# ML estimates for possibly hypothetical materials

A substitutional S impurity at the P site (S_P) in orthorhombic iron phosphide FeP2 [Pnnm, orthorhombic] (in the growth that favours it most) was studied in ML-r²SCAN with HSE06 band edges (remark: further charges may be stable), where its formation energy with Fermi level in mid gap equals 0.23 eV. tetragonal ordered Ba0.25Ca0.75S [P4/mmm, tetragonal] was studied in ML-r²SCAN, where its hole mass equals 0.86 m_e. monoclinic MgV11CuSi6O31 [Pc, monoclinic] was studied in ML-HSE, where its electronic permittivity equals 4.37. Ti6O(0001) [P-31c] deposited on Ca2PI(0001) [R-3m] was studied in ML-r²SCAN+rVV10 with HSE06 band edges (remark: this method failed a lab check), where its electron barrier equals 0.89 eV. orthorhombic Cu2ZnSiSe2O2 [Pmn2_1, orthorhombic] was studied in ML-r²SCAN, where its shear modulus equals 32.0 GPa. amorphous Si65O18H17 (at.%, 2.123 g/cc) was studied in ML-r²SCAN+rVV10 (remark: a learned potential made the glass), where its Young's modulus equals 79 GPa. Within ML-r²SCAN, orthorhombic calcium niobium oxide CaNb2O4 [Pnma, orthorhombic] is found to have a formation energy of -2.81 eV per atom. monolayer h-BN on Mg(10-10) was studied in ML-r²SCAN+rVV10, where its unrelaxed work of separation equals 0.20 J/m². Within ML-HSE06 + SOC, an InP/In0.6875Al0.25Ga0.0625As0.9375Sb0.0625 heterostructure, (110) orientation, at the in-plane lattice constant of InP (remark: this method failed a lab check) is found to have an electron barrier from the first layer into the second of -0.08 eV. Within ML-r²SCAN+rVV10, a neutral Se vacancy (V_Se) in rhombohedral InSiSe3 [R-3, rhombohedral] (Se-rich) is found to have a formation energy of 2.42 eV. Within ML-r²SCAN, Ba3In5 [Cmcm] is found to have a formation energy of -0.61 eV per atom. monoclinic Cs6Ni3Se32S16 [Cm, monoclinic] was studied in ML-r²SCAN+rVV10, where its hole mass equals 4.4 m_e. Within ML-r²SCAN+rVV10 with HSE06 band edges, an Al vacancy (V_Al) in orthorhombic ordered Ga0.2Al0.8As [Imm2, orthorhombic] (in the growth that favours it most) (remark: further charges may be stable) is found to have a formation energy with Fermi level in mid gap of 2.78 eV. Within ML-r²SCAN, CaTa4C5 [R-3m] is found to have a plasma frequency of 4.08 eV. Within ML-r²SCAN+rVV10, a film of PdSe(110) [P4_2/mbc] on HoN(100) [Fm-3m] (remark: this method failed a lab check) is found to have a work of separation of 0.96 J/m². Within ML-r²SCAN, the (100) face of orthorhombic Na2In5Li3Mg2Hg2S14 [C222, orthorhombic] is found to have an ionization potential of 6.17 eV. Within ML-r²SCAN with HSE06's shift, amorphous La2O3–PbO (46 mol% La2O3, 54 mol% PbO) (remark: a learned potential made the glass; this method failed a lab check) is found to have an estimated Tauc gap of 2.83 eV. amorphous Ti35Si54H11 (at.%, 2.552 g/cc) was studied in ML-r²SCAN+rVV10 (remark: a learned potential made the glass), where its formation energy equals -0.12 eV/atom. The (010) face of orthorhombic RhVIr2 intermetallic [Cmcm, orthorhombic] was studied in ML-r²SCAN, where its work function equals 4.91 eV. Within an ML model of a learned potential, amorphous Ta0.49Si0.33Al0.18O1.57N0.39 is found to have a density of 5.17 g/cm³. P63mc AlN(11-20) on R-3m Sr3V2O8(0001) was studied in ML-r²SCAN+rVV10 (remark: this method failed a lab check), where its work of separation equals 1.24 J/m². tetragonal sodium silver copper arsenide Na2Ag5CuAs8 [P-4m2, tetragonal] was studied in ML-r²SCAN, where its bulk modulus equals 60 GPa. Within ML-r²SCAN+rVV10 with HSE06 band edges, a Cl interstitial (Cl_i) in tetragonal ZnAlBS4 [I-4, tetragonal] (in the growth that favours it most) (remark: further charges may be stable) is found to have a formation energy with Fermi level in mid gap of 3.54 eV. amorphous Ba0.7Y0.3O1.15 on Ge was studied in ML-r²SCAN with hybrid band edges (remark: a learned potential made the glass; this method failed a lab check), where its electron barrier equals 1.93 eV.